At the ML-r2SCAN level, Sr in Mo at 550 K shows a GB segregation free energy of -2.24 eV.
At the ML-r2SCAN level, amorphous Si44Sc34La22 oxynitride with 31% N (remark: a learned potential made the glass) shows a ΔE$_{form}$ of -2.75 eV/atom.
According to ML-r2SCAN, a-Co$_{0.7}$Hf$_{0.19}$B$_{0.11}$ (remark: a learned potential made the glass; the modulus is about 15% above a fully relaxed glass's) has a Young's modulus of 151 GPa.
At the ML-PBEsol level, the (023) surface of Na2Ir3O9 in Cmcm shows an electron work function of 5.61 eV.
According to ML-HSE06, Se on the Rb site (SeRb) in Rb$_2$NbSe$_3$ in No. 2 (remark: further charges may be stable) has an ε(+/0) − E$_v$ of 0.54 eV.
At the ML-DD-RSH-CAM level, the Li vacancy (VLi) in LiH$_3$F$_4$ in No. 167 (remark: further charges may be stable) shows an ε(0/-) − E$_v$ of 4.22 eV.
According to ML-r²SCAN+rVV10, VO(AsO$_4$) in No. 9 has a m$_e$* of 3.3 mₑ.
At the ML-r2SCAN level, the neutral Sn vacancy (VSn) in Cr$_2$SnO$_2$ in No. 139 (Sn-rich regime) shows a ΔE$_f$ of 0.74 eV.